## titanium scandium oxide (Ti₃ScO) [Pmn2₁, No. 31]
ML-r2SCAN results
B0: 123 GPa

## Cu-Fe compound CuFe₈ [I4/mmm, No. 139]
ML-r2SCAN results
B0: 172 GPa